Approximate values from a learned model for possibly hypothetical materials (not first-principles results)

ML-r2SCAN meta-GGA run on Mg2Si3 (Pnma) finished: ε2^inter(1.25 eV) = 15